Machine-learning estimates, not calculations

* film of DyH2(110) on Sr2SnS4(100): ML-r²SCAN+rVV10 (remark: this method failed a lab check: work of separation) W_sep 1 J m⁻²
* film of ScSe(100) on CoSi(100): ML-r²SCAN+rVV10 W_sep 1.92 J m⁻²
* film of TiGe2(111) on LaTe(100): ML-r²SCAN+rVV10 W_sep 1.31 J m⁻²
* film of Na(111) on V(100): ML-r²SCAN+rVV10 W_sep 1 J m⁻²
* film of NiSi(001) on BaS3(100): ML-r²SCAN+rVV10 (remark: this method failed a lab check: work of separation) W_sep 1.22 J m⁻²
* film of cubic CdS(110) on ferroelectric orthorhombic ZrO2(110): ML-r²SCAN+rVV10 W_sep 0.94 J m⁻²
* film of ThNi2(0001) on LiPd(10-11): ML-r²SCAN+rVV10 W_sep 2.83 J m⁻²
* film of Cu6Sn5(001) on Y2C(10-14): ML-r²SCAN+rVV10 W_sep 2.29 J m⁻²
* Fm-3m TbN(100) on P42/mnm SnO2(100): ML-r²SCAN+rVV10 W_sep 1.39 J m⁻²
* Fm-3m TiC(100) on I4/m Ba2CaWO6(110): ML-r²SCAN+rVV10 (remark: this method failed a lab check: work of separation) W_sep 1.99 J m⁻²
* film of Pb(111) on FeP2(010): ML-r²SCAN+rVV10 (remark: this method failed a lab check: work of separation) W_sep 1.23 J m⁻²
* Pm-3m ThRh3(111) on P-4m2 AlInAs2(100) [zincblende (110)]: ML-r²SCAN+rVV10 (remark: this method failed a lab check: work of separation) W_sep 2.75 J m⁻²
* film of AgScO2(0001) on Tm2O2S(0001): ML-r²SCAN+rVV10 W_sep 1.03 J m⁻²
* Pt(111) on NaF(110) (rock salt structure): ML-r²SCAN+rVV10 (remark: this method failed a lab check: a work of adhesion's change between two substrates) W_sep 0.58 J m⁻²
* Pmmn Cu3Sn(001) on P63/mmc Ta4AlC3(0001): ML-r²SCAN+rVV10 W_sep 3.4 J m⁻²
* film of NbO(100) on WN(10-12): ML-r²SCAN+rVV10 W_sep 4.67 J m⁻²
* film of SrSn2As2(0001) on TmAu(100): ML-r²SCAN+rVV10 W_sep 1.68 J m⁻²
* I4/mmm Pt2Si(100) on Fm-3m HfC(100): ML-r²SCAN+rVV10 W_sep 2.61 J m⁻²
* P63mc MgTe(10-10) on R-3m KHoS2(10-14): ML-r²SCAN+rVV10 W_sep 0.56 J m⁻²
* film of LaCd(100) on AlNbO4(001): ML-r²SCAN+rVV10 (remark: this method failed a lab check: work of separation) W_sep 1.22 J m⁻²
* film of Ni3P(100) on Na3OCl(100): ML-r²SCAN+rVV10 (remark: this method failed a lab check: work of separation) W_sep 1.82 J m⁻²
* film of Bi(0001) on Pd4Se(100): ML-r²SCAN+rVV10 W_sep 1.92 J m⁻²
* film of PtIn2(111) on GaAs(110): ML-r²SCAN+rVV10 (remark: this method failed a lab check: work of separation) W_sep 0.88 J m⁻²
* film of HfRu(111) on RuO2(101): ML-r²SCAN+rVV10 W_sep 4.71 J m⁻²
* Fd-3m ScNi2(110) on Fm-3m CoSi2(111): ML-r²SCAN+rVV10 W_sep 4.35 J m⁻²
* film of GeAsSe(001) on CaO(100): ML-r²SCAN+rVV10 W_sep 0.35 J m⁻²
* film of CoGa(110) on HoTe(100): ML-r²SCAN+rVV10 W_sep 1.67 J m⁻²
* film of Nb3Sn(100) on fcc Co(100): ML-r²SCAN+rVV10 W_sep 3.55 J m⁻²
* R-3c LaCuO3(01-12) on F-43m GaAs(100): ML-r²SCAN+rVV10 (remark: this method failed a lab check: work of separation) W_sep 2.86 J m⁻²
* film of InS(101) on SiC(111)B [F-43m]: ML-r²SCAN+rVV10 W_sep 1.58 J m⁻²
* film of hexagonal CuAlO2(11-20) on AlGaN2(100) [wurtzite (11-20)]: ML-r²SCAN+rVV10 W_sep 2.05 J m⁻²
* film of SnO2(100) on ε-GaSe(0001): ML-r²SCAN+rVV10 W_sep 0.33 J m⁻²